Machine-learning estimates, not calculations

Calculations on a complex of Ba on the Sn site and a Li interstitial in rutile SnO2 with ML-predicted HSE06 (remark: shallow levels aren't counted) yield a ε(+2/+1) measured down from the conduction band edge of 2.75 eV.
With estimated HSE06, we obtain for Si in place of one Ga atom beside Li substituting for In in crystalline InGaZnO4, with Ga and Zn ordered in rows a binding energy (positive if they attract) (Fermi level at the valence band's top) of 0.02 eV.